formula  space group  system  functional  result
BaCuOF  P4/nmm  (103) surface  ML-r²SCAN+rVV10  ionization potential 2.85 eV
magnesium carbonate (10−14)/chromium(110) interface  -  -  ML-r²SCAN+rVV10 with HSE06 band edges  electron barrier 2.33 eV